Calculated results with some random noise added

We ran approximate HSE06 on the first-neighbour pair formed by a single H interstitial and the C-on-O substitution in HfZrO4 [Pc] (an ordered alloy) and found that its position of the +5/+3 level above the VBM is 2.51 eV. We ran approximate HSE06 on the nearest-neighbour pair of Cl on the C sublattice and a single F interstitial in 4H-SiC and found that its +2/+1 level relative to the VBM is 2.18 eV. We ran approximate HSE06 on the 1NN complex of C on the O sublattice with F on the O sublattice in monoclinic ZrO2 and found that its transition level above valence band (+5/-1) is 2.79 eV. We ran approximate HSE06 on a complex of P at a site normally held by Si and Al at a site normally held by Si at nearest-neighbour separation in zircon-type HfSiO4 (remark: Al_Si–P_Si(-2) has rearranged away from the named sites; Al_Si–P_Si(-4) has rearranged away from the named sites; some electrons of Al_Si–P_Si(-4) may be the host's own) and found that its thermodynamic charge transition level (-2/-4) from the valence band is 6.83 eV. When Si on Y's site next to a vacancy of O in cubic Y2O3 [Ia-3] is calculated with approximate HSE06, the +2/+1 ionization level above the VBM is 4.36 eV. We ran approximate HSE06 on a complex of a vacancy on the Ga sublattice and one Mg atom in place of a host Ga atom at nearest-neighbour separation in β-Ga2O3 [C2/m] (remark: Mg_Ga–v_Ga(-1) has rearranged away from the named sites; Mg_Ga–v_Ga can rearrange into a lower defect) and found that its -1/-2 level relative to the VBM is 1.16 eV. We ran approximate HSE06 on the Li_Zn-V_Zn complex in wurtzite ZnO [P63mc] and found that its -1/-2 thermodynamic level (from VBM) is 1.59 eV. When a complex of substitutional C on the O sublattice and Sn on the In site in bixbyite In2O3 is calculated with approximate HSE06 (remark: at or just beyond a band edge in HSE06), the ε(0/-1) above the valence band maximum is 3.07 eV.